# Machine-learning estimates for materials that may not exist (not first-principles results)

| Formula | Theory | Remark | Elastic modulus (E) [GPa] |
|---|---|---|---|
| amorphous Si0.68B0.18Ca0.14O0.28N0.993 | ML-r²SCAN+rVV10 | a learned potential made the glass | 167 |